Neither calculated nor measured, every value below is a machine-learned model's estimate of what the named method would find. Some random noise has been added.

For α-MoB-type WB(112) coated with NiAl(110), with 10.4 C atoms per square nanometre at the boundary (remark: this method has passed no lab check, and failed one on pairs that react), we find the ML-estimated r2SCAN+rVV10 relaxed work of adhesion to be 2.57 J/m2.
The value we adopt for the ML-estimated r2SCAN+rVV10 relaxed adhesion energy (work per area to split the interface, minimized over which surface keeps the impurity) of a layer of W(110) on a substrate of Si-ended FeSi-type CoSi(111) with 8.0e14 atoms/cm² of B sandwiched between them (remark: this method has passed no lab check, and failed one on pairs that react) is 5.0 J/m2.
ML-estimated HSE06 | an extra Hf atom between lattice sites next to an extra S atom between lattice sites in β-Ga2O3 | neutral binding energy (referenced to the two isolated neutral defects, positive if pairing is favoured) | 3.7 eV
Next is Bi on the Si sublattice at the interface of HfGe2 on Si(110) (remark: an idealized interface), where ML-estimated r2SCAN puts the minimum segregation energy (interface minus semiconductor interior, at the most favourable site) at -1.5 eV.
With the ML-estimated HSE06 functional, the pair binding energy (neutral charge states, negative if unbound) for SiGe, ordered as zinc blende (the real alloy is random) containing the Sc_i defect and the H_i defect as nearest neighbours works out to about 1.40 eV.
When substitutional Be on the Si site at an interface site in the amorphous Ta0.6Si0.4O2.3/Si(001) stack (remark: an idealized interface; a learned potential made the glass) is treated with ML-estimated r2SCAN, the segregation energy per atom (most stable interface position minus a position inside the semiconductor) is -1.0 eV.
For Zn on the Ti sublattice in the first coordination shell of the P_Ti substitutional defect in TiO2 (P42/mnm) (remark: all defects neutral), the binding energy expected from ML-estimated HSE06 is 3.3 eV.
ML-estimated HSE06 binding energy (separated minus paired, all defects neutral) for substitutional Ca on the Ge site immediately neighbouring substitutional Cr on the Ge site in SiGe, ordered as zinc blende (the real alloy is random): 1.02 eV.
Our ML-estimated HSE06 estimate of the defect-pair binding energy for the nearest-neighbour pair of Li at an interstitial site and Li substituting for Si in SiGe (remark: all defects neutral) is 1.6 eV.
Density functional theory with ML-estimated r2SCAN puts the dopant segregation energy (positive if the dopant prefers the semiconductor interior to every interface site) for the TaV2 (relaxed from COD 1527465)/Si(110) heterointerface hosting the Cu interstitial (remark: an idealized interface) at -2.1 eV.
As for an interstitial Sc atom at the boundary between Si(001) and a film of Ti2Ga3 (remark: an idealized interface), the segregation energy (final minus initial energy as the dopant leaves the semiconductor interior for the best interface site) with ML-estimated r2SCAN comes out at -2.0 eV.
Within the ML-estimated HSE06 approximation, the pair binding energy (energy of the isolated neutral defects minus that of the neutral pair) for an extra F atom between lattice sites as a nearest neighbour of C on the Ge sublattice in rutile GeO2 takes the value about 2.9 eV.
